Estimated by a model fitted to DFT

## hafnium oxide [Pca2_1], P–Sn defect pair (P_O–Sn_Hf)
estimated HSE06 hybrid DFT results
complex binding energy (P_O^• + Sn_Hf^× → (P_O-Sn_Hf)^•, energy cost of separating the pair): 0.73 eV

## 3C-silicon carbide, Cl–Ni defect pair (Cl_C–Ni_i)
ML-predicted HSE06 hybrid DFT results
complex binding energy (Fermi energy at the valence band edge, energy cost of separating the pair): -1.04 eV